Estimates for ideal, clean interfaces

Task: estimate the ML-predicted r²SCAN+rVV10 result for a film of ScSe(100) on Li<sub>3</sub>Sb(110) (remark: this method failed a lab check: work of separation).
Answer: interface separation energy 0.61 J m-2

Task: estimate the ML-predicted r²SCAN+rVV10 result for a film of SnNb<sub>2</sub>O<sub>6</sub>(100) on Ca<sub>3</sub>V<sub>2</sub>O<sub>8</sub>(100).
Answer: interface separation energy 0.36 J m-2

Task: estimate the ML-predicted r²SCAN+rVV10 result for a film of Nb<sub>5</sub>Se<sub>4</sub>(110) on YGa<sub>2</sub>(10-11).
Answer: interface separation energy 1.31 J m-2

Task: estimate the ML-predicted r²SCAN+rVV10 result for Pm-3m LaB6(111) on Fm-3m Na2Te(111) (remark: this method failed a lab check: work of separation).
Answer: interface separation energy 0.46 J m-2

Q: What does ML-predicted r²SCAN+rVV10 give for Pm-3m Pd3Sn(100) on R-3m Ba3As2O8(01-15) (remark: this method failed a lab check: work of separation)?
A: The interface separation energy is 1.01 J m-2.

Q: What does ML-predicted r²SCAN+rVV10 give for a film of V<sub>2</sub>AlC(0001) on ScPt<sub>3</sub>(111)?
A: The interface separation energy is 5.6 J m-2.

Q: What does ML-predicted r²SCAN+rVV10 give for Pnma FeB(210) on P6/mmm VB2(10-11)?
A: The interface separation energy is 3.52 J m-2.

Task: estimate the ML-predicted r²SCAN+rVV10 result for a film of Ti<sub>3</sub>SiC<sub>2</sub>(10-12) on Ti<sub>2</sub>AlC(0001).
Answer: interface separation energy 4.29 J m-2